Neural-network predictions for real and hypothetical materials:

According to ML-r2SCAN+rVV10, Ac3Mg4BiSb4Se4 (No. 6) has a TD derived from the average phonon frequency of 253 K. According to ML-r2SCAN meta-GGA, Ba3Cd4Pd2Ru2 (No. 156) has a TD derived from the average phonon frequency of 180 K. At the ML-r2SCAN meta-GGA level, Mn3Zn (No. 223) shows a TD derived from the average phonon frequency of 319 K. At the ML-r2SCAN+rVV10 level, GaGeSbSe (No. 156) shows a TD derived from the average phonon frequency of 286 K.